At the ML-r²SCAN level, Ra2Li14Th3U3N16 (Pc) shows a hole density of states mass of 3.52 m_e.
At the ML-r2SCAN+rVV10 level, InTl₂RbBr₆ (R3̄) shows a hole density of states mass of 6.6 m_e.
At the ML-r2SCAN+rVV10 level, K₂AsS₂ (P2₁2₁2₁) shows a hole density of states mass of 7.1 m_e.
According to ML-r²SCAN, Gd₅La₃Se₁₂ (I2₁2₁2₁) has a hole density of states mass of 1.12 m_e.